{"compound": "MgZnTeS", "space_group": "P3m1", "system": "S on Zn's site", "method": "ML-HSE06", "remark": "further charges may be stable", "E(-1/0) - E_VBM [eV]": 1.08}
{"compound": "two-layer Nb2PdSe6", "method": "ML-r2SCAN+rVV10", "remark": "this method failed a lab check", "ideal work of separation [J/m^2]": 0.355}
{"compound": "RbBa3PuMnO8", "space_group": "C2/c", "method": "ML-r2SCAN+U", "estimated band-gap energy [eV]": 1.45}
{"compound": "monoclinic Dy(OH)2Br", "space_group": "No. 11", "method": "ML-r²SCAN", "remark": "without LO-TO splitting", "ω_max(Γ) [cm⁻¹]": 3775}
{"compound": "trigonal Sc6In2SiSe9", "space_group": "No. 162", "method": "ML-r²SCAN", "ε_∞": 10.0}
{"compound": "rhombohedral CaGa2SnO6", "space_group": "No. 146", "method": "ML-r2SCAN+U", "remark": "without LO-TO splitting", "ω_max(Γ) [cm⁻¹]": 677}
{"compound": "KSmO2", "space_group": "P63/mmc", "method": "ML-r²SCAN", "ε_∞": 3.49}
{"compound": "NaSbO3/KTaO3 on SrHfO3(001)", "method": "an ML model of a dielectric-dependent hybrid+SOC", "remark": "this method failed a lab check", "E_v(NaSbO3) - E_v(KTaO3) [eV]": -0.31}
{"compound": "PtGe/AlSb (110) metal-semiconductor junction", "method": "ML-r2SCAN with HSE06 band edges", "remark": "this method failed a lab check", "n-type barrier height [eV]": 0.99}
{"compound": "wurtzite-structured AlN (10−10) covered by Hf (0001)", "method": "ML-r2SCAN+rVV10 with HSE06 band edges", "n-type barrier height [eV]": 2.50}
{"compound": "monoclinic Ca4V2In2Se9O3", "space_group": "No. 12", "method": "ML-r2SCAN and HSE06", "static dielectric constant ε_0": 19.1}
{"compound": "rhombohedral ZrNF", "space_group": "No. 166", "method": "ML-r2SCAN+rVV10", "m_e* [mₑ]": 0.89}